{"formula": "perovskite YScO3(110) covered by CuAl2-type FeSn2(100)", "xc": "ML-r²SCAN+rVV10", "remark": "this method failed a lab check", "work of separation [J/m²]": 1.19}
{"formula": "tetragonal CuInSe2(110) covered by α-Pt2Si(101)", "xc": "ML-r²SCAN+rVV10", "remark": "this method failed a lab check", "work of separation [J/m²]": 1.23}
{"formula": "orthorhombic Ag2SiO3(001) covered by hexagonal Zr5Si3(10-10)", "xc": "ML-r²SCAN+rVV10", "remark": "this method failed a lab check", "work of separation [J/m²]": 3.62}
{"formula": "orthorhombic MgSiN2(010) covered by B2 YAg(100)", "xc": "ML-r²SCAN+rVV10", "remark": "this method failed a lab check", "work of separation [J/m²]": 2.33}
{"formula": "P63/mmc V2AlC(0001) on Fd-3m MgAl2O4(100)", "xc": "ML-r²SCAN+rVV10", "remark": "this method failed a lab check", "work of separation [J/m²]": 2.83}
{"formula": "orthorhombic KO(111) covered by trigonal Ge2Sb2Te5(0001)", "xc": "ML-r²SCAN+rVV10", "remark": "this method failed a lab check", "work of separation [J/m²]": 0.29}
{"formula": "cubic CaS(100) covered by tetragonal MgH2(110)", "xc": "ML-r²SCAN+rVV10", "remark": "this method failed a lab check", "work of separation [J/m²]": 0.47}
{"formula": "trigonal GeO2(10-11) covered by tetragonal SnO2(100)", "xc": "ML-r²SCAN+rVV10", "remark": "this method failed a lab check", "work of separation [J/m²]": 1.53}